Estimated by a model fitted to DFT

With ML-r2SCAN+rVV10, we obtain for a film of Mo2C(101) (Pbcn) on AuZn(110) (Pm-3m) a work of separation of 3.01 J/m². With ML-r2SCAN+rVV10, we obtain for R-3m SrSn2As2(0001) on R-3c NaNO3(0001) (remark: this method failed a lab check: work of separation) a work of separation of 0.22 J/m². With ML-r2SCAN+rVV10, we obtain for a film of NdMg2(111) (Fd-3m) on CsAgO(101) (I4/m) (remark: this method failed a lab check: work of separation) a work of separation of 1.2 J/m². With ML-r2SCAN+rVV10, we obtain for a film of TlInSe2(211) (I4/mcm) on PbS(100) (Fm-3m) a work of separation of 0.41 J/m². With ML-r2SCAN+rVV10, we obtain for a film of Y2C3(100) (I-43d) on YB2(11-20) (P6/mmm) a work of separation of 1.75 J/m². Calculations on a film of BaNiF6(11-20) (R-3m) on Th2N2Te(101) (I4/mmm) with ML-r2SCAN+rVV10 yield a work of separation of 1.91 J/m². Calculations on a film of AgCuS(010) (Cmcm) on CdF2(110) (Fm-3m) with ML-r2SCAN+rVV10 yield a work of separation of 0.63 J/m². With ML-r2SCAN+rVV10, we obtain for F-43m ScPtSb(100) on P4/nmm BiOCl(001) a work of separation of 0.51 J/m². Calculations on Fd-3m YIr2(110) on I-42d ZnGeP2(110) with ML-r2SCAN+rVV10 (remark: this method failed a lab check: work of separation) yield a work of separation of 3.23 J/m². Calculations on P-6m2 ZrTe(10-10) on P4/nmm Bi2OS2(001) with ML-r2SCAN+rVV10 (remark: this method failed a lab check: work of separation) yield a work of separation of 0.37 J/m². Calculations on a film of V6Si5(010) (Ibam) on CsPbF3(100) (Pm-3m) with ML-r2SCAN+rVV10 (remark: this method failed a lab check: work of separation) yield a work of separation of 1.19 J/m². With ML-r2SCAN+rVV10, we obtain for Fm-3m Ni(111) on Pm-3m TiIr3(110) a work of separation of 4.4 J/m².